| compound | functional | remark | Young modulus [GPa] |
|---|---|---|---|
| amorphous Si61Al15Zr13B11 oxynitride with 18% N | ML-r²SCAN+rVV10 | a learned potential made the glass | 93 |